Surrogate-model predictions

1. HfSiO4 (I41/amd), Ge atom at an interstitial site [+2], zircon-type: surrogate HSE06 migration enthalpy 0.96 eV
2. monoclinic ZrO2, nearest-neighbor pair of a Cr_i interstitial and Fe substituting for Zr: ML-predicted HSE06 pair binding energy for a Fermi level at mid-gap 1.16 eV
3. silicon, nearest-neighbor pair of interstitial chlorine and lanthanum at a silicon site: estimated HSE06 stabilization energy of the pair in La_Si(-1) + Cl_i(+1) → La_Si–Cl_i(0) 1.06 eV
4. Sc2O3, O-site S with an adjacent O vacancy in charge state 0, bixbyite: ML-r2SCAN migration barrier 3.07 eV